Machine-learning estimates, not calculations

## tungstenite (tungsten(IV) sulfide) [P63/mmc], vacancy–Li defect pair (V_{W}–Li_{i})
estimated hybrid DFT (HSE06) results
E_bind (Fermi level at the conduction band minimum, isolated defects minus complex): 2.08 eV

## wurtzite ZnO [P63mc], Mg on Zn's site next to interstitial Co
surrogate hybrid DFT (HSE06) results
E_bind (neutral pair from neutral constituents, isolated defects minus complex): -0.02 eV

## 3C-SiC [F-43m], Ni on C's site next to S on C's site
estimated hybrid DFT (HSE06) results
E_bind (Ni_{C}^{+} + S_{C}^{2+} ⇌ (Ni_{C}-S_{C})^{3+}, isolated defects minus complex): -0.68 eV

## bixbyite In2O3 [Ia-3], S on O's site next to Sc on In's site
estimated hybrid DFT (HSE06) results
E_bind (S_{O}^{0} + Sc_{In}^{0} ⇌ (S_{O}-Sc_{In})^{0}, isolated defects minus complex): -0.05 eV

## rutile germanium(IV) oxide [P42/mnm], Se–Sr defect pair (Se_{O}–Sr_{Ge})
estimated hybrid DFT (HSE06) results
E_bind (Se_{O}^{2+} + Sr_{Ge}^{0} ⇌ (Se_{O}-Sr_{Ge})^{2+}, isolated defects minus complex): 3.13 eV

## monoclinic hafnium(IV) oxide [P21/c], vacancy–Co defect pair (V_{O}–Co_{i})
ML-hybrid DFT (HSE06) results
E_bind (V_{O}^{0} + Co_{i}^{0} ⇌ (V_{O}-Co_{i})^{0}, isolated defects minus complex): 0.98 eV

## zinc-blende SiGe, As–B defect pair (As_{Ge}–B_{Si}), an ordered alloy
surrogate hybrid DFT (HSE06) results
E_bind (As_{Ge}^{+} + B_{Si}^{-} ⇌ (As_{Ge}-B_{Si})^{0}, isolated defects minus complex): 0.36 eV

## cubic boron monoarsenide [F-43m], Y–vacancy defect pair (Y_{B}–V_{B})
ML-estimated hybrid DFT (HSE06) results
E_bind (Y_{B}^{0} + V_{B}^{-} ⇌ (Y_{B}-V_{B})^{-}, isolated defects minus complex): 1.15 eV

## indium gallium zinc oxide [P2/m], Ti–Zr defect pair (Ti_{In}–Zr_{Ga}), an ordered alloy
ML-predicted hybrid DFT (HSE06) results
E_bind (Ti_{In}^{+} + Zr_{Ga}^{+} ⇌ (Ti_{In}-Zr_{Ga})^{2+}, isolated defects minus complex): -0.12 eV

## fluorite calcium difluoride, B–O defect pair (B_{Ca}–O_{F})
ML-predicted hybrid DFT (HSE06) results
E_bind (Fermi level at the conduction band minimum, isolated defects minus complex): 0.03 eV

## β-Ga2O3 [C2/m], N on O's site next to interstitial Ni
ML-predicted hybrid DFT (HSE06) results
E_bind (neutral pair from neutral constituents, isolated defects minus complex): 1.68 eV

## β-trisilicon tetranitride, P–Se defect pair (P_{Si}–Se_{N})
ML-predicted hybrid DFT (HSE06) results
E_bind (P_{Si}^{+} + Se_{N}^{+} ⇌ (P_{Si}-Se_{N})^{2+}, isolated defects minus complex): -0.64 eV